# Estimates from a network trained on simulations for possibly hypothetical materials (not simulated directly)

* Ca2Pt3O8 (space group R-3m): ML-HSE06 electronic contribution to the dielectric constant 4.72
* InGaF6 (space group P21/m): ML-r²SCAN electronic part of the relative permittivity at the r²SCAN level 2.28
* Ba2CaZn3C6N12 (space group P-1): ML-r2SCANh electronic contribution to the dielectric constant 3.35
* Sr5MgPo6 (space group C2/m): ML-HSE06 electronic contribution to the dielectric constant 6.69
* Sn3V2O7 (space group Cmc21): ML-r2SCAN+U and HSE06 electronic contribution to the dielectric constant 6.32
* Li2NbF6 (space group Pm-3n): ML-HSE06 electronic contribution to the dielectric constant 2.13
* Li2SeF6 (space group P-3m1): ML-r2SCAN0 electronic contribution to the dielectric constant 2.39
* LiAg2AsO4 (space group P-42c): ML-r²SCAN electronic part of the relative permittivity at the r²SCAN level 3.92